According to ML-DD-r²SCANH with spin-orbit coupling, PbNaI3 in Pnma has an estimated band gap of 3.39 eV. According to ML-HSE, CuSrV2O7 in P-1 has an estimated band gap of 3.73 eV. According to ML-HSE, Au5Rb7O2 in P1 has an estimated band gap of 1.46 eV. According to ML-HSEsol, Zn4SiN4 in P42/nmc has an estimated band gap of 1.79 eV. At the ML-HSE level, silver β-alumina (Al11AgO17) shows an estimated band gap of 4.96 eV. At the ML-HSE level, Ti6KC4O4 in P21/m shows an estimated band gap of 0.00 eV. According to ML-G0W0 with spin-orbit coupling, PaKO3 in R-3 has an estimated band gap of 6.09 eV. According to ML-DD-r²SCANH with spin-orbit coupling, UPaLiO6 in C2/m has an estimated band gap of 4.02 eV. According to ML-HSE, Cd6Cs6Te11 in Pbam has an estimated band gap of 1.58 eV. At the ML-HSE level, Ga7MoTcSi7O28 in P1 shows an estimated band gap of 2.42 eV. According to ML-HSE, NiCaF4 in Cmcm has an estimated band gap of 6.31 eV. According to ML-HSE, RbSbSiO5 in C2/c has an estimated band gap of 4.56 eV. According to ML-HSE, Si2PtSe3S2 in P4bm has an estimated band gap of 2.09 eV. According to ML-HSE, C5H7N9 in Pc has an estimated band gap of 4.60 eV. According to ML-PBE0, CrZr8Ge7O32 in I-4 has an estimated band gap of 4.51 eV. According to ML-HSE, CsTiTaO5 in Pnma has an estimated band gap of 4.85 eV. According to ML-GW (G₀W₀@r²SCAN), B2Si2O7 in P1 has an estimated band gap of 10.13 eV. According to ML-HSE, W2NaSbO8 in P-1 has an estimated band gap of 3.81 eV. According to ML-HSE, SrRa2TeO6 in Fm-3m has an estimated band gap of 5.12 eV. At the ML-HSE level, FeGa2Sc4Ce2Rb6S16 in Cmcm shows an estimated band gap of 2.28 eV. According to ML-HSE, AlSb2AsO8 in Pbam has an estimated band gap of 2.85 eV. According to ML-HSE, Mo4AlSe8 in F-43m has an estimated band gap of 0.91 eV. According to ML-HSE, CdTl2F4 in I4/mmm has an estimated band gap of 4.47 eV. At the ML-HSE level, Si19C4 in I-43m shows an estimated band gap of 0.45 eV. At the ML-HSE level, K2NiBr5 in P4/mmm shows an estimated band gap of 0.60 eV. At the ML-HSE level, Co4YSrO7 in Pna21 shows an estimated band gap of 2.21 eV. At the ML-G0W0 with spin-orbit coupling level, Pb4O3I2 in Pbam shows an estimated band gap of 2.99 eV. According to ML-DD-r²SCANH with spin-orbit coupling, Mg2SeS in F-43m has an estimated band gap of 4.77 eV. At the ML-HSE level, Na8Pd4OS7 in Cm shows an estimated band gap of 1.99 eV. At the ML-HSE level, Rb2Al6Ge2Sb3As in Pm shows an estimated band gap of 1.00 eV. At the ML-HSE level, NaCu2CdSe2S2 in C2 shows an estimated band gap of 0.00 eV. At the ML-HSE level, AlGaMgSiN4 in Pc shows an estimated band gap of 5.01 eV.